| formula | space group | case | method | remark | result |
|---|---|---|---|---|---|
| Al7Au3Gd | R-3c | - | ML-r2SCAN | - | Drude plasma frequency 3.33 eV |
| La2O2Te(101) with a BeSe(110) overlayer | - | - | ML-r2SCAN+rVV10 | this method failed a lab check | work of separation W_sep 0.29 J/m^2 |
| a-Si–Hf–O–N (19.4 at.% Si, 15.2 at.% Hf, 57.5 at.% O and 7.8 at.% N) | - | - | ML-r2SCAN+rVV10 | a learned potential made the glass | formation energy -2.99 eV per atom |
| ZnSc2Se4 | Fd-3m | (210) surface plane, from the bulk band edges | ML-HSE06 | - | E_vac − E_VBM 5.90 eV |